Estimates for ideal, clean interfaces

| Crystal | Method | Remark | Work of separation [J/m²] |
|---|---|---|---|
| Bi4Se3 (0001) on SnO2 (101) | estimated r2SCAN+rVV10 | this method failed a lab check: work of separation | 0.6 |
| TiC (100) on CuGaO2 (01-12) | estimated r2SCAN+rVV10 | this method failed a lab check: work of separation | 1.8 |
| A15 W (110) on Zr2Ni (101) | estimated r2SCAN+rVV10 | - | 4.3 |
| Cmcm SnSe(010) on F-43m CdSe(100) | estimated r2SCAN+rVV10 | - | 0.4 |
| Cr3C (010) on AgAlS2 (101) | estimated r2SCAN+rVV10 | this method failed a lab check: work of separation | 2.8 |
| HfPdSn (100) on RuTe2 (100) | estimated r2SCAN+rVV10 | - | 2 |
| Fm-3m Cu(111) on Fdd2 PtF4(100) | estimated r2SCAN+rVV10 | this method failed a lab check: work of separation | 1.6 |
| P42/mnm RuO2(110) on I4/mmm SrGa4(112) | estimated r2SCAN+rVV10 | - | 2.4 |
| Cd (10-11) on YB2 (10-11) | estimated r2SCAN+rVV10 | - | 1.9 |
| Mo (110) on SrZn2P2 (0001) | estimated r2SCAN+rVV10 | this method failed a lab check: work of separation | 2.5 |
| NbGa3 (101) on Tm (10-10) | estimated r2SCAN+rVV10 | - | 3.1 |
| ThRh3 (100) on Pd (111) | estimated r2SCAN+rVV10 | - | 3.8 |
| SrHBr (001) on Sr3Ti2O7 (001) | estimated r2SCAN+rVV10 | - | 0.3 |
| LaZn5 (10-10) on ZrN (100) | estimated r2SCAN+rVV10 | - | 1.8 |
| Co2AlSi2 (0001) on InGaZnO4 (11-20) | estimated r2SCAN+rVV10 | this method failed a lab check: work of separation | 1.7 |
| CoSi2 (111) on NbTe2 (20-1) | estimated r2SCAN+rVV10 | - | 0.7 |